ML estimates

The interchange of one Sb atom and one Rh atom in yttrium rhodium gallium antimonide (YRhGaSb<sub>3</sub>) (I4/mmm, no. 139) (charge: 0) was studied in ML-r2SCAN, where its ΔE for site exchange of a nearby atom pair equals 2.11 eV.
The interchange of one Cu atom and one Fe atom in Fe-Cu-Al compound Fe<sub>3</sub>CuAl<sub>2</sub> (Amm2, no. 38) (charge: 0) was studied in ML-r2SCAN, where its ΔE for site exchange of a nearby atom pair equals -0.12 eV.
Within ML-r2SCAN, the interchange of one O atom and one N atom in BNSO<sub>5</sub>F<sub>2</sub> (P1, no. 1) (charge: 0) is found to have a ΔE for site exchange of a nearby atom pair of 2.59 eV.
Zn and Ca on each other's sites in CaZnBi2 (P4/nmm) (charge: 0) was studied in ML-r2SCAN, where its ΔE for site exchange of a nearby atom pair equals 1.88 eV.
The interchange of one Rb atom and one Te atom in rubidium telluride (Rb<sub>3</sub>Te<sub>4</sub>) (R-3m, no. 166) (charge: 0) was studied in ML-r²SCAN+rVV10, where its ΔE for site exchange of a nearby atom pair equals 1.69 eV.
Within ML-r²SCAN+rVV10, the interchange of one Pb atom and one Cu atom in copper lead sulfide (CuPbS<sub>3</sub>) (C2/m, no. 12) (charge: 0) is found to have a ΔE for site exchange of a nearby atom pair of 1.03 eV.
Within ML-r2SCAN, the interchange of one Ni atom and one Pt atom in Pt-Ni compound PtNi<sub>3</sub> (Pm-3m, no. 221) (charge: 0) is found to have a ΔE for site exchange of a nearby atom pair of 0.22 eV.
The interchange of one Ru atom and one Si atom in lanthanum ruthenium silicide (LaRuSi) (Pnma, no. 62) (charge: 0) was studied in ML-r2SCAN, where its ΔE for site exchange of a nearby atom pair equals 2.27 eV.